# A fitted model's guesses for materials that may not exist (not calculations)

BaCu<sub>2</sub>S<sub>2</sub>(112) slab (space group I4<sub>1</sub>/amd, #141), from the bulk band edges
functional: ML-HSE
VBM depth below vacuum: 5.14 eV

AgN7Al2(105) surface (space group No. 139)
functional: ML-r²SCAN
surface energy: 0.27 J m⁻²

YCuO<sub>2</sub> (space group F-43m, #216)
functional: ML-GGA-PBEsol
ε<sub>∞</sub>: 5.26

In0.25Al0.75As/In0.5Ga0.5P on GaAs(110)
functional: ML-HSE06 with spin–orbit coupling
remark: this method failed a lab check
conduction band offset ΔE<sub>c</sub> (positive if lower in In<sub>0.25</sub>Al<sub>0.75</sub>As): 0.07 eV

K4Au2SbAs (space group Amm2), (102) surface
functional: ML-r²SCAN
adsorption energy E<sub>ads</sub> of H at the r2SCAN level: 0.22 eV

Pb<sub>2</sub>CoTeO<sub>6</sub> (space group R-3, #148)
functional: ML-r²SCAN+U
hole effective mass: 2.50 m_0

Cs<sub>2</sub>Al<sub>2</sub>O(PO<sub>4</sub>)<sub>2</sub> (space group P-1, #2)
functional: ML-HSE
ε<sub>∞</sub>: 2.32

BaPb<sub>2</sub>I<sub>6</sub> (space group P-31m, #162)
functional: ML-r²SCAN
ΔH<sub>f</sub>: -1.16 eV/atom

Y3Rh8Zn (space group R3m)
functional: ML-r²SCAN
plasma energy ħω_p: 3.78 eV

KYP<sub>4</sub>O<sub>12</sub> (space group P2<sub>1</sub>, #4), at 300 K
functional: ML-r²SCAN
isotopically pure κ<sub>ph</sub>: 1.08 W/m·K

MgScCd12Ge3BiSe22 (space group P4/nnc)
functional: ML-r²SCAN+rVV10
ΔH<sub>f</sub>: -0.68 eV/atom

CuTe (001) (Pmmn)/SrBi<sub>2</sub>O<sub>4</sub> (100) (C2/m) stack
functional: ML-r²SCAN+rVV10
remark: this method failed a lab check
interfacial work of separation: 0.26 J m⁻²

NaAgSnCl<sub>6</sub> (space group P312, #149)
functional: ML-r²SCAN+rVV10
hole effective mass: 5.2 m_0

AgGaSn<sub>3</sub> (space group C2/m, #12)
functional: ML-r²SCAN
estimated VBM–CBM gap: 0.00 eV

Hf<sub>3</sub>Sc<sub>2</sub>Si<sub>3</sub>B(11-21) slab (space group P6<sub>3</sub>/mcm, #193)
functional: ML-r²SCAN
surface energy: 1.92 J m⁻²

crystalline W<sub>3</sub>Ir on a ZrO<sub>2</sub> substrate, with 7 interfacial O atoms per nm²
functional: ML-r²SCAN
remark: a learned potential made the glass
work per unit area to separate the interface without relaxation: 2.56 J m⁻²